These calculated values have been blurred a little, so none is exact

At the approximate HSE06 level, an Y_Zr substitution beside Ti substituting for Zr in monoclinic ZrO2 shows a transition level above valence band (0/-1) of 0.65 eV. At the approximate HSE06 level, substitutional Si on the Hf site paired with the F_O substitutional defect at nearest-neighbour distance in HfO2 [Pca21] (remark: some electrons of F_O–Si_Hf(-2) may be the host's own; some electrons of F_O–Si_Hf(-3) may be the host's own) shows a -2/-3 ionization level above the VBM of 5.72 eV. At the approximate HSE06 level, Li on Ga's site next to Sc on Ga's site in wurtzite GaN [P63mc] shows a transition level above valence band (-1/-2) of 0.84 eV. According to approximate HSE06, Zn on In's site next to a vacancy of In in c-In2O3 (remark: the host may rearrange around Zn_In–v_In(+1); the host may rearrange around Zn_In–v_In(0)) has a +1/0 thermodynamic level (from VBM) of 0.72 eV. At the approximate HSE06 level, the Be_Ga-Ca_Ga pair in β-Ga2O3 shows a E(0/-1) − E_VBM of 1.39 eV. According to approximate HSE06, a vacant B site beside Al in place of one B atom in bulk hexagonal BN (remark: Al_B–v_B(-2) has rearranged away from the named sites; Al_B–v_B(-3) has rearranged away from the named sites; Al_B–v_B(-3) may not be converged) has a thermodynamic -2/-3 level above the valence band of 5.24 eV.